Learned estimates of DFT results for materials that may not exist (not first-principles results)

Sr2GeNaO6 [P-1]
functional: ML-r²SCAN+U
hole eff. mass: 6.7 mₑ

Zr3W2O10 [P2_1/c]
functional: ML-DFT-HSE06
predicted E_g: 1.18 eV